{"formula": "CuPt3Sc4", "sg": "R-3m", "xc": "ML-r2SCAN", "plasmonic figure of merit −ε′/ε″ at 633 nm": 0.84}
{"formula": "Ca3ScAg2Pt3Au", "sg": "F-43m", "xc": "ML-r2SCAN", "unscreened free-carrier plasma energy ħω_p [eV]": 4.17}
{"formula": "Nb4BiO6", "sg": "P4/mmm", "xc": "ML-r2SCAN", "elastic tensor component C11 [GPa]": 433}
{"formula": "Mo6Nb7Mn2Ta", "sg": "P-31c", "xc": "ML-r2SCAN", "elastic tensor component C13 [GPa]": 128}
{"formula": "HfBi2CaO6", "sg": "R3", "xc": "ML-r²SCAN shifted to the HSE06 gap + SOC", "birefringence in the long-wavelength limit": 0.057}
{"formula": "BaB2F8", "sg": "C2/m", "xc": "ML-r²SCAN+rVV10", "ΔE(VB1–VB2) [eV]": 0.015}
{"formula": "TiScCN", "sg": "P-4m2", "xc": "ML-r2SCAN", "plasmonic figure of merit −ε′/ε″ at 633 nm": 0.01}
{"formula": "La4SbTe3", "sg": "Pmmm", "xc": "ML-r²SCAN+rVV10", "reflectance at the dip [%]": 17.7}